Estimates, from a fitted model

Students should remember that BaGd2Fe2O7 has an ML-estimated shear modulus of 73 GPa.